A fitted model's guesses (not simulated directly):

the MoAu2 (001) surface [I4/mmm] was studied in ML-DFT (r2SCAN), where its WF equals 4.80 eV. Within ML-DFT (r2SCAN), the Zn4Mn3O8 (101) surface [Cmmm] is found to have an ionization potential of 4.47 eV. Within ML-DFT (r2SCAN), Rb2GdScO4 [P2/c] (temperature: 300) is found to have an average LTC at 300 K excluding isotope scattering, from r2SCAN Boltzmann transport calculations of 4.4 W/(m K). The V_Rh^{0} defect in Rb3ErRh2Se2S4 [R3c] (Rh-rich) was studied in ML-r²SCAN+rVV10, where its defect formation enthalpy ΔHf equals 2.89 eV. A dilute Mg solute in Al [Fm-3m] was studied in ML-DFT (r2SCAN), where its heat of solution with respect to the pure elemental solute equals 0.29 eV. Within ML-r²SCAN+U, Ga2Ni2Cl5F5 [P-1] is found to have a formation enthalpy of -1.90 eV/atom. SrScSiN3 [Cc] was studied in ML-DFT (r2SCAN), where its r2SCAN electronic dielectric constant equals 5.28. YBiOSe2 [P4/nmm] (at 300 K) was studied in ML-DFT (r2SCAN), where its lattice contribution to thermal conductivity in the isotopically pure limit equals 3.3 W/(m K). KBr (100)/KTbS2 (10-14) was studied in ML-r²SCAN+rVV10 with HSE06 band edges (remark: 4f levels left out), where its valence band offset Ev(KBr) − Ev(KTbS2) equals -1.56 eV. RbAcSiO4 [P21/m] was studied in ML-DFT (r2SCAN), where its formation enthalpy equals -3.13 eV/atom. amorphous 27.8Al2O3–49.6SiO2–22.6La2O3 (mol%) was studied in ML-DFT (r2SCAN) (remark: a learned potential made the glass), where its formation energy per atom (ΔEf) equals -3.27 eV/atom. In0.125Ga0.875As0.125Sb0.875/In0.0625Al0.9375As0.375Sb0.625, (001) orientation, at the in-plane lattice constant of InAs was studied in ML-HSE06 + SOC (remark: this method failed a lab check), where its conduction band offset Ec(In0.0625Al0.9375As0.375Sb0.625) − Ec(In0.125Ga0.875As0.125Sb0.875) equals 0.45 eV. Within ML-r²SCAN+rVV10, LaI2Br [Cmcm] is found to have an average LTC at 300 K excluding isotope scattering, from r2SCAN Boltzmann transport calculations of 1.69 W/(m K). Within ML-hybrid DFT (HSE06), barium tetrachloroaluminate (BaAl2Cl8) [P2/c] is found to have an optical dielectric constant of 2.56. LiP3H2 [Cc] was studied in ML-DFT (r2SCAN) (remark: without LO-TO splitting), where its top zone-centre optical mode equals 2098 cm-1. 1L-antimonene on an Au (100) electrode was studied in ML-r²SCAN+rVV10, where its unrelaxed W_sep equals 1.07 J/m2. In0.0625Ga0.9375As/Al0.9375Ga0.0625As0.3125Sb0.6875 on GaSb(001) was studied in ML-HSE06 + SOC (remark: this method failed a lab check), where its conduction band offset Ec(Al0.9375Ga0.0625As0.3125Sb0.6875) − Ec(In0.0625Ga0.9375As) equals 1.04 eV. Within ML-DFT (r2SCAN), VCo2Ga on an AlP (110) substrate is found to have an energy per unit interface area of 1.69 J/m2. Within ML-RPBE, the (001) surface of As2Ru3Pt3Pb2 [P4mm] is found to have a H adsorption energy (RPBE) of -0.07 eV. The V_Ta^{0} defect in TaCuSi2 [Cmmm] (Ta-rich) was studied in ML-DFT (r2SCAN), where its defect formation enthalpy ΔHf equals 2.41 eV. Within ML-DFT (r2SCAN), the dilute limit of Ru doping in bcc niobium is found to have a heat of solution with respect to the pure elemental solute of -1.14 eV. Within ML-DFT (r2SCAN), YAuIn [P63/mmc] is found to have a bulk modulus B0 of 87 GPa. Within ML-hybrid DFT (HSE06), Li2TbYTe4 [P2/m] is found to have an optical dielectric constant of 7.27. Mg6Sc8Co3Ru [I-4m2] was studied in ML-DFT (r2SCAN), where its electrical resistivity at 300 K equals 53 μΩ-cm. Within ML-HSE06 + SOC, ZnSe/Al0.875Ga0.125As0.875P0.125, (001) orientation, at the in-plane lattice constant of GaAs (remark: this method failed a lab check) is found to have a valence band offset Ev(ZnSe) − Ev(Al0.875Ga0.125As0.875P0.125) of -0.46 eV. Within ML-r²SCAN+U, Li4VF7 [F-43m] (at 300 K) is found to have a lattice contribution to thermal conductivity in the isotopically pure limit of 4.4 W/(m K). Within ML-r²SCAN+U, Ba2La4CuSrO10 [P-3m1] (remark: without LO-TO splitting) is found to have a top zone-centre optical mode of 589 cm-1. Hf0.8Al0.2O1.9 in contact with GaN was studied in ML-r²SCAN with hybrid band edges (remark: a learned potential made the glass; this method failed a lab check), where its conduction band offset Ec(Hf0.8Al0.2O1.9) − Ec(GaN) equals 2.03 eV. ScAg3S3 [R-3] was studied in ML-hybrid DFT (HSE06), where its optical dielectric constant equals 7.52. Within an ML model of a dielectric-dependent hybrid + SOC, KSbO3/BaTiO3 on SrTiO3(001) (remark: this method failed a lab check) is found to have a conduction band offset Ec(BaTiO3) − Ec(KSbO3) of 2.52 eV. BaPu2Cu14O11 [P3] was studied in ML-r²SCAN+U and HSE06, where its optical dielectric constant equals 5.65. LaYScAl3 [P4/mmm] was studied in ML-DFT (r2SCAN), where its predicted electronic band gap equals 0.00 eV.